{"formula": "Sc₂TeSe₂", "sg": "Immm, #71", "case": "bromine on the selenium site (BrSe), at the defect's most favorable μ limit", "xc": "ML-r2SCAN+rVV10 with HSE06 band edges", "remark": "further charges may be stable", "E_form at the VBM (q = 0) [eV]": 0.66}
{"formula": "Cs₂Hg₃I₈·H₂O", "sg": "Cm, #8", "case": "temp. 300 K", "xc": "ML-r2SCAN+U", "50% quantile of the κL-weighted phonon frequency distribution [1/cm]": 17.0}
{"formula": "Sb2O3(TeO4)2", "sg": "C2/c", "case": "Si on Sb's site", "xc": "ML-r2SCAN with HSE06 band edges", "remark": "further charges may be stable", "(0/−) CTL below the CBM [eV]": 1.40}
{"formula": "C18H15ISn", "sg": "P-1", "xc": "ML-r2SCAN+rVV10", "density-of-states mass of conduction electrons [mₑ]": 4.7}
{"formula": "Sc₃Ge₂", "sg": "P4/mbm, #127", "xc": "ML-r2SCAN", "spectral reflectance R(λ) at 650 nm [%]": 46.7}
{"formula": "PtBr₂", "sg": "C2/c, #15", "xc": "ML-r2SCAN+rVV10", "predicted dE_g/d ln V [eV]": 1.78}
{"formula": "Cs₂NaInSb₂", "sg": "Ibam, #72", "xc": "ML-r2SCAN+rVV10 shifted to the HSE06 gap", "refractive index n in the crystallographic c direction at λ = 589 nm": 3.69}
{"formula": "cadmium cyanamide (011̄2)/cubic gallium nitride (110)", "xc": "ML-r2SCAN+rVV10", "minimum interfacial distance [Å]": 2.01}
{"formula": "Sr₂Rh₃Mn", "sg": "R3̄m, #166", "xc": "ML-r2SCAN", "absorptive part of the interband relative permittivity at 2 eV": 18.4}
{"formula": "Ta₃Ti₃Zn₂PtRh₃", "sg": "Fddd, #70", "xc": "ML-r2SCAN", "λ at the reflectance dip [nm]": 448}
{"formula": "Ba2SrMg2Hg4Sb6", "sg": "R3m", "xc": "ML-HSE06", "predicted direct band gap with SOC [eV]": 0.15}
{"formula": "La₄PtS₇", "sg": "C2/m, #12", "xc": "ML-r2SCAN", "imaginary part of the dielectric function at 633 nm": 0.9}
{"formula": "Mg2Mn3SO8", "sg": "R-3m", "xc": "ML-r2SCAN+U", "logarithmic volume derivative of the magnetic moment": 0.16}
{"formula": "ZnYCuCoO₅", "sg": "P4mm, #99", "xc": "ML-HSE06", "sub-gap reflectivity R": 0.143}
{"formula": "ErAl₃(RhO₃)₄", "sg": "R32, #155", "xc": "ML-r2SCAN", "amorphous limit of the lattice thermal conductivity [W/mK]": 1.77}
{"formula": "Ca₂ScO₃F", "sg": "I4mm, #107", "xc": "ML-r2SCAN shifted to the HSE06 gap", "birefringence Δn at 589 nm": 0.026}